Surrogate-model predictions for materials that may not exist (not simulated directly).

film of In(101) on CaMoO4(001)
functional: ML-r2SCAN+rVV10 with HSE06 band edges
electron barrier: 0.46 eV

film of Ir(001) on La2SiO5(−101)
functional: ML-r2SCAN+rVV10 with HSE06 band edges
electron barrier: 3.43 eV

film of Ni(001) on LiTaO3(11−20)
functional: ML-r2SCAN+rVV10 with HSE06 band edges
electron barrier: 1.52 eV

Sn(100) on NaCl(001) (rock salt structure)
functional: ML-r2SCAN+rVV10 with HSE06 band edges
electron barrier: 3.13 eV